Learned estimates of DFT results for possibly hypothetical materials:

Calculations on the KTa<sub>0.5</sub>Nb<sub>0.5</sub>O<sub>3</sub>/LaAlO<sub>3</sub> heterojunction, (001) orientation, at the in-plane lattice constant of SrTiO<sub>3</sub> with an ML model of a dielectric-dependent hybrid+SOC (remark: this method failed a lab check) yield a conduction band offset (LaAlO<sub>3</sub> relative to KTa<sub>0.5</sub>Nb<sub>0.5</sub>O<sub>3</sub>) of 2.20 eV. With an ML model of a dielectric-dependent hybrid+SOC, we obtain for CaSnO3/LaAl0.5Sc0.5O3 on LSAT(001) (remark: this method failed a lab check) a conduction band offset (LaAl<sub>0.5</sub>Sc<sub>0.5</sub>O<sub>3</sub> relative to CaSnO<sub>3</sub>) of 1.84 eV. Calculations on the Sr<sub>0.5</sub>Pb<sub>0.5</sub>ZrO<sub>3</sub>/PbHfO<sub>3</sub> heterojunction, (001) orientation, at the in-plane lattice constant of PbHfO<sub>3</sub> with an ML model of a dielectric-dependent hybrid+SOC (remark: this method failed a lab check) yield a conduction band offset (PbHfO<sub>3</sub> relative to Sr<sub>0.5</sub>Pb<sub>0.5</sub>ZrO<sub>3</sub>) of -0.88 eV. Calculations on the KNbO<sub>3</sub>/Ba<sub>0.5</sub>Sr<sub>0.5</sub>ZrO<sub>3</sub> heterojunction, (001) orientation, at the in-plane lattice constant of LaScO<sub>3</sub> with an ML model of a dielectric-dependent hybrid+SOC (remark: this method failed a lab check) yield a conduction band offset (Ba<sub>0.5</sub>Sr<sub>0.5</sub>ZrO<sub>3</sub> relative to KNbO<sub>3</sub>) of 2.21 eV. With an ML model of a dielectric-dependent hybrid+SOC, we obtain for the Sr<sub>0.5</sub>Ca<sub>0.5</sub>TiO<sub>3</sub>/LaScO<sub>3</sub> heterojunction, (001) orientation, at the in-plane lattice constant of NdScO<sub>3</sub> (remark: this method failed a lab check) a conduction band offset (LaScO<sub>3</sub> relative to Sr<sub>0.5</sub>Ca<sub>0.5</sub>TiO<sub>3</sub>) of 2.46 eV. Calculations on the PbSnO<sub>3</sub>/LaAl<sub>0.75</sub>Y<sub>0.25</sub>O<sub>3</sub> heterojunction, (001) orientation, at the in-plane lattice constant of BaSnO<sub>3</sub> with an ML model of a dielectric-dependent hybrid+SOC (remark: this method failed a lab check) yield a conduction band offset (LaAl<sub>0.75</sub>Y<sub>0.25</sub>O<sub>3</sub> relative to PbSnO<sub>3</sub>) of 2.58 eV. Calculations on the CaSnO<sub>3</sub>/PbTi<sub>0.25</sub>Ge<sub>0.75</sub>O<sub>3</sub> heterojunction, (001) orientation, at the in-plane lattice constant of SrTiO<sub>3</sub> with an ML model of a dielectric-dependent hybrid+SOC (remark: this method failed a lab check) yield a conduction band offset (PbTi<sub>0.25</sub>Ge<sub>0.75</sub>O<sub>3</sub> relative to CaSnO<sub>3</sub>) of -0.84 eV. Calculations on the β-Ga<sub>2</sub>O<sub>3</sub>/β-(Al<sub>0.75</sub>In<sub>0.25</sub>)<sub>2</sub>O<sub>3</sub> heterojunction, (010) orientation, at the in-plane lattice constant of β-Al<sub>0.25</sub>Ga<sub>1.75</sub>O<sub>3</sub> with an ML model of a dielectric-dependent hybrid+SOC (remark: this method failed a lab check) yield a conduction band offset (β-Al<sub>1.5</sub>In<sub>0.5</sub>O<sub>3</sub> relative to β-Ga<sub>2</sub>O<sub>3</sub>) of 0.79 eV. With an ML model of a dielectric-dependent hybrid+SOC, we obtain for Ba0.5Pb0.5HfO3/SrSnO3 on AgTaO3(001) (remark: this method failed a lab check) a conduction band offset (SrSnO<sub>3</sub> relative to Ba<sub>0.5</sub>Pb<sub>0.5</sub>HfO<sub>3</sub>) of -0.62 eV. With an ML model of a dielectric-dependent hybrid+SOC, we obtain for the PbHfO<sub>3</sub>/Ba<sub>0.5</sub>Pb<sub>0.5</sub>SnO<sub>3</sub> heterojunction, (001) orientation, at the in-plane lattice constant of KTaO<sub>3</sub> (remark: this method failed a lab check) a conduction band offset (Ba<sub>0.5</sub>Pb<sub>0.5</sub>SnO<sub>3</sub> relative to PbHfO<sub>3</sub>) of -0.51 eV. With an ML model of a dielectric-dependent hybrid+SOC, we obtain for the β-Ga<sub>2</sub>O<sub>3</sub>/β-Al<sub>0.75</sub>In<sub>0.5</sub>Ga<sub>0.75</sub>O<sub>3</sub> heterojunction, (010) orientation, at the in-plane lattice constant of β-Al<sub>1.25</sub>Ga<sub>0.75</sub>O<sub>3</sub> (remark: this method failed a lab check) a conduction band offset (β-Al<sub>0.75</sub>In<sub>0.5</sub>Ga<sub>0.75</sub>O<sub>3</sub> relative to β-Ga<sub>2</sub>O<sub>3</sub>) of -0.14 eV. With an ML model of a dielectric-dependent hybrid+SOC, we obtain for the NaSbO<sub>3</sub>/AgSbO<sub>3</sub> heterojunction, (001) orientation, at the in-plane lattice constant of GdScO<sub>3</sub> (remark: this method failed a lab check) a conduction band offset (AgSbO<sub>3</sub> relative to NaSbO<sub>3</sub>) of -0.74 eV.